Estimated by a model fitted to DFT

## TiTe₂ (0001) on top of TeO₃ (0001)
estimated r²SCAN+rVV10 results
remark: this method failed a lab check: work of separation
work of interfacial separation: 0.95 J m-2